Output of a DFT surrogate for possibly hypothetical materials (not simulated directly).

When Li on the Hg site (LiHg) in tetragonal ordered Hg0.25Cd0.25Zn0.5Te (space group I-42m, tetragonal) is calculated with ML-r²SCAN+rVV10 with HSE06 band edges (remark: further charges may be stable), the (0/-) level relative to the valence band maximum is 0.0 eV.